Estimates for ideal, clean interfaces

Compound & Method & Work of separation [J/m²] \\
\hline
I4/mmm Na2HgO2(001) on P63mc CdBr2(0001) & surrogate r2SCAN+rVV10 & 0.22 \\